Estimated by a model fitted to DFT

ML-predicted r2SCAN+rVV10 predicts that the FeNi(001)/SrZnF$_{4}$(001) interface (remark: this method failed a lab check: work of separation) has a work of separation W$_{sep}$ of 1.17 J/m².

ML-predicted r2SCAN+rVV10 gives the Pd$_{3}$S(001)/thorium monophosphide (100) interface a work of separation W$_{sep}$ of 2.48 J/m².

ML-predicted r2SCAN+rVV10 gives the rubidium fluoride (100)/potassium triselenide (010) interface a work of separation W$_{sep}$ of 0.34 J/m².

ML-predicted r2SCAN+rVV10 predicts that the platinum(100)/barium hexafluorostannate (10-10) interface (remark: this method failed a lab check: work of separation) has a work of separation W$_{sep}$ of 0.36 J/m².

ML-predicted r2SCAN+rVV10 gives the titanium nitride (100)/indium monotelluride (110) interface a work of separation W$_{sep}$ of 0.98 J/m².

ML-predicted r2SCAN+rVV10 gives P63/mmc Ti2InN(0001) on Cmc21 WP2(021) a work of separation W$_{sep}$ of 3.94 J/m².

ML-predicted r2SCAN+rVV10 predicts that the niobium carbide (100)/FeAl$_{3}$Si$_{2}$(100) interface has a work of separation W$_{sep}$ of 1.64 J/m².

ML-predicted r2SCAN+rVV10 predicts that iridium(001)/Si-ended trivanadium silicide (111) (A15 type) (remark: this method has passed no lab check, and failed one on pairs that react) has a work of separation W$_{sep}$ of 5.8 J/m².

ML-predicted r2SCAN+rVV10 gives R-3m PdCoO2(01-12) on Pmmn Cu3Al(100) a work of separation W$_{sep}$ of 2.32 J/m².

ML-predicted r2SCAN+rVV10 predicts that the TaNi$_{2}$(001)/Cu$_{3}$Sn(001) interface has a work of separation W$_{sep}$ of 3.22 J/m².

ML-predicted r2SCAN+rVV10 predicts that Fm-3m VH2(110) on Pm-3m LaZn(110) has a work of separation W$_{sep}$ of 2.01 J/m².

ML-predicted r2SCAN+rVV10 predicts that the iron monoboride (210)/lithium orthoniobate (100) interface (remark: this method failed a lab check: work of separation) has a work of separation W$_{sep}$ of 0.92 J/m².

ML-predicted r2SCAN+rVV10 gives the Co$_{2}$MnAl(100)/CuAl(001) interface a work of separation W$_{sep}$ of 4.08 J/m².

ML-predicted r2SCAN+rVV10 predicts that the Hf$_{2}$Te(001)/K$_{3}$OI(100) interface (remark: this method failed a lab check: work of separation) has a work of separation W$_{sep}$ of 1.27 J/m².

ML-predicted r2SCAN+rVV10 predicts that Fm-3m SrO(100) on I-42m Cu2CdSnS4(001) has a work of separation W$_{sep}$ of 0.69 J/m².

ML-predicted r2SCAN+rVV10 predicts that the boron(11-20)/barium zirconate (110) interface has a work of separation W$_{sep}$ of 1.72 J/m².